Machine-learning estimates, not calculations

Compound  System  Functional  Remark  -2/-4 ionization level above the VBM [eV]
m-HfO2  1NN complex of Be occupying one Hf site with O at an interstitial site  ML-predicted HSE06  shallow levels aren't counted  3.07